Task: estimate the ML-r2SCAN+rVV10 result for Ru (0001) deposited on Ti-terminated 312 MAX-type Ti3AlC2 (0001) (remark: this method failed a lab check).
Answer: work of separation 5.64 J/m²

Task: estimate the ML-r2SCAN+rVV10 result for a film of orthorhombic SrGd2O4 (001) on hexagonal MoTe2 (0001) (remark: this method failed a lab check).
Answer: work of separation 0.41 J/m²